- CaTe4Ga6 (space group I-42m): ML-DFT-r2SCAN D(EF) 0.125 per eV per atom
- Ti4TbIn5 (space group P4/mmm): ML-DFT-r2SCAN D(EF) 0.515 per eV per atom